BaFeTc2O8 in C2/m | ML-r²SCAN+U | resistivity times mean free path: 91 ×10⁻¹⁶ Ω m²
Ba-Mn-Ir compound BaMn2Ir in R3m, No. 160 | ML-DFT-r2SCAN | resistivity times mean free path: 30.0 ×10⁻¹⁶ Ω m²
Ta2Cu2Mg in Cmmm | ML-DFT-r2SCAN | resistivity times mean free path: 10.2 ×10⁻¹⁶ Ω m²
Li4RhAsCl12 in P4/mmm | ML-r²SCAN+rVV10 | resistivity times mean free path: 99 ×10⁻¹⁶ Ω m²
indium germanide In7Ge in P-4m2, No. 115 | ML-DFT-r2SCAN | resistivity times mean free path: 10.7 ×10⁻¹⁶ Ω m²
TaMnNb3Zn17In2 in Cm | ML-DFT-r2SCAN | resistivity times mean free path: 31.4 ×10⁻¹⁶ Ω m²
Sc-Mo-Rh compound ScMo2Rh9 in P4/mmm, No. 123 | ML-DFT-r2SCAN | resistivity times mean free path: 10.2 ×10⁻¹⁶ Ω m²
molybdenum magnesium vanadium antimonide MoMgV2Sb2 in I4mm, No. 107 | ML-DFT-r2SCAN | resistivity times mean free path: 38.6 ×10⁻¹⁶ Ω m²
Ba2RhCu3Ge4 in P1 | ML-DFT-r2SCAN | resistivity times mean free path: 17.1 ×10⁻¹⁶ Ω m²
Sr2Mg3Zn7Ni3Pt3 in Cmcm, No. 63 | ML-DFT-r2SCAN | resistivity times mean free path: 18.2 ×10⁻¹⁶ Ω m²
Sr6Zr2In12Cu11Ni2Pt9 in P4mm, No. 99 | ML-DFT-r2SCAN | resistivity times mean free path: 19.0 ×10⁻¹⁶ Ω m²
Nb-Ir-In compound Nb12IrIn3 in Pmmm, No. 47 | ML-DFT-r2SCAN | resistivity times mean free path: 17.0 ×10⁻¹⁶ Ω m²